At the ML-HSE06 + SOC level, the In0.0625Al0.125Ga0.8125As0.75P0.25–In0.125Al0.125Ga0.75P heterointerface, (001) orientation, at the in-plane lattice constant of InP (remark: this method failed a lab check) shows a hole barrier from the first layer into the second of 0.19 eV.
At the ML-r2SCAN+rVV10 level, a film of WO3(001) on Ca2Ta2O7(110) (remark: this method failed a lab check) shows a work of separation of 0.68 J/m².